Within ML-r2SCAN with HSE06 band edges, the Ge (111)–RhSb interface (remark: this method failed a lab check) is found to have an electron barrier of 0.66 eV.
A (1 0 0)-oriented surface of Sb$_3$S$_4$Br (C2/m, #12) was studied in ML-r2SCAN meta-GGA, where its ionization energy equals 6.06 eV.
Within ML-r2SCAN and r2SCAN+rVV10, Rb$_2$Tl$_2$AuBr$_3$ (Cmmm, #65) is found to have a static permittivity of 9.5.
Cu$_2$CdSiSe$_4$ (P$\bar{4}$2m, #111) was studied in ML-r2SCAN+rVV10, where its shear modulus equals 24.9 GPa.
Within ML-HSE06 + SOC, the interface of Al$_{0.8125}$Ga$_{0.1875}$As$_{0.875}$P$_{0.125}$ with Si$_{1-x}$Ge$_x$ (x = 0.46875), pseudomorphic on Si(110) (remark: this method failed a lab check) is found to have a hole barrier from the first layer into the second of -0.58 eV.
SrIn2Se4 (Fddd) was studied in ML-r2SCAN+rVV10, where its estimated band gap equals 2.12 eV.
amorphous Sn$_{0.67}$Ga$_{0.18}$Ge$_{0.15}$O$_{1.91}$ was studied in ML-r2SCAN with HSE06's shift (remark: a learned potential made the glass; this method failed a lab check), where its estimated Tauc gap equals 2.45 eV.
Within ML-r2SCAN+rVV10 with HSE06 band edges, Pnma SrCO3(001) on P3121 GaPO4(0001) is found to have a valence offset (film less substrate) of 0.61 eV.
Within ML-r2SCAN with HSE06 band edges, N replacing O in Sr$_3$(BO$_3$)P (P6$_3$/mmc, #194) (remark: further charges may be stable) is found to have a transition level above valence band (0/-1) of 0.94 eV.
Sr$_2$Au$_2$Zn (C2/m, #12) was studied in ML-r2SCAN meta-GGA, where its plasma frequency equals 3.32 eV.
Within ML-r2SCAN meta-GGA, Ti$_6$Ga$_5$Sn (Ccc2, #37) is found to have an energy of formation of -0.47 eV/atom.
Within ML-r2SCAN meta-GGA, ZrIn$_2$Cu$_6$ (P4mm, #99) is found to have a plasma frequency of 4.21 eV.